Machine-learning estimates for real and hypothetical materials

When CuPbFeF₆ (space group P4₂nm, #102) is calculated with ML-r²SCAN+U, the electron effective mass m* is 8.1 m0. We ran ML-r²SCAN+U on LiCo₃(HAsO₄)₂(AsO₄) (space group P1̄, #2) and found that its electron effective mass m* is 0.47 m0. We ran ML-r2SCAN on Bi2W3O12 (space group C2/c) and found that its electron effective mass m* is 2.38 m0. We ran ML-r2SCAN on LaVO2(SeO3)2 (space group Aem2) and found that its electron effective mass m* is 3.6 m0. We ran ML-r2SCAN on Mg₃Ga₂Sc₁₂Se₂₄ (space group I4̄m2, #119) and found that its electron effective mass m* is 0.35 m0. When Y₃AgSnSe₇ (space group P6₃, #173) is calculated with ML-r2SCAN, the electron effective mass m* is 0.60 m0. When BaBiFeO₄ (space group P2₁2₁2₁, #19) is calculated with ML-r2SCAN, the electron effective mass m* is 7.9 m0. We ran ML-r²SCAN+rVV10 on GaTeI (space group Pnnm, #58) and found that its electron effective mass m* is 0.49 m0. When Cs₃KFeCrO₈ (space group P3m1, #156) is calculated with ML-r²SCAN+U, the electron effective mass m* is 20.4 m0. We ran ML-r²SCAN+U on fresnoite-type Na₂VO(P₂O₇) and found that its electron effective mass m* is 22.2 m0. We ran ML-r²SCAN+rVV10 on PbLaO₂(NO₃) (space group Cm, #8) and found that its electron effective mass m* is 4.1 m0. When RbZrVPbBr₁₁ (space group P3₂21, #154) is calculated with ML-r²SCAN+U, the electron effective mass m* is 10.3 m0. We ran ML-r2SCAN on Rb₁₄ZnPd₇O₁₅ (space group Immm, #71) and found that its electron effective mass m* is 12.5 m0. We ran ML-r²SCAN+U on Ba₃NiRu₂O₉ (space group P3̄m1, #164) and found that its electron effective mass m* is 6.3 m0. We ran ML-r2SCAN on LuSbO₄ (space group P2₁/c, #14) and found that its electron effective mass m* is 0.42 m0. When CaMg₁₅Nb₃₂O₉₆ (space group C2, #5) is calculated with ML-r2SCAN, the electron effective mass m* is 5.2 m0.